A fitted model's guesses for materials that may not exist

With ML-r²SCAN, we obtain for CCr₄Ni₂(211) [Fd3̄m] a r2SCAN-calculated hydrogen adsorption energy ΔE_H of -0.86 eV.

Calculations on a dilute Mg impurity in Sn [C2/m] with ML-r²SCAN+rVV10 yield a solution energy E_sol (elemental solute reference) of 0.18 eV.

Calculations on Hg₄MgS₅ [I4̄] (temperature: 300) with ML-r²SCAN+rVV10 yield a mean κ_lat at room temperature with no phonon–isotope scattering (r2SCAN phonon BTE) of 0.43 W/mK.

Calculations on B₆N₆NaO₆Ti₁₂(202̄1) [P6̄2m] with ML-r²SCAN yield a surface formation energy of 1.73 J m⁻².

With ML-r²SCAN+rVV10, we obtain for Pt3Sn(111) on PdSi(011) (MnP structure) (remark: this method failed a lab check) a W_sep of 3.00 J m⁻².

Calculations on C₇H₅NO₅ [P1̄] with ML-r²SCAN+rVV10 yield a shear elastic modulus of 8.2 GPa.

Calculations on C₃SnSr₂(041) [Pbam] with ML-PBEsol yield a vacuum work function of 2.84 eV.

Calculations on SbScY₂ [Cmcm] with ML-r²SCAN yield a formation energy from the elements of -0.69 eV/atom.

With ML-r²SCAN with HSE06 band edges, we obtain for a F atom occupying an O lattice site in Mg₂O₄Si [P4/nmm] (remark: further charges may be stable) a charge-state transition level (+1/0) referenced to the VBM of 5.88 eV.

Calculations on Mg₃Mn₂Se₈Zn₃ [P6₃mc] with ML-r²SCAN and r²SCAN+rVV10 yield an ε_inf of 5.39.

With ML-HSE06 + SOC, we obtain for the Ga₀.₈₁₂₅In₀.₁₈₇₅N–Al₀.₉₃₇₅In₀.₀₆₂₅N heterointerface, pseudomorphic on AlN(0001) (remark: this method failed a lab check) a band offset VBM(In₀.₁₈₇₅Ga₀.₈₁₂₅N) − VBM(In₀.₀₆₂₅Al₀.₉₃₇₅N) of 0.99 eV.

With ML-r²SCAN, we obtain for As₃Nb₄S(112̄0) [P6̄m2] a vacuum work function of 4.23 eV.

With ML-r²SCAN, we obtain for Fe2Ni2Ir [I4/mmm] an ωp of 5.16 eV.

With ML-r²SCAN, we obtain for NaNb₃O₈ [Ibam] (remark: without LO-TO splitting) a maximum zone-center phonon frequency (no LO-TO splitting) of 877 cm-1.

With ML-r²SCAN, we obtain for Y₃Cd on a-HfO₂, with 4.5 interfacial O atoms per nm² (remark: a learned potential made the glass; this method failed a lab check) an effective workfunction Φ_eff of 3.33 eV.

Calculations on Pt2ZrO6 [P42/mnm] (temperature: 300) with ML-r²SCAN yield a mean κ_lat at room temperature with no phonon–isotope scattering (r2SCAN phonon BTE) of 23.1 W/mK.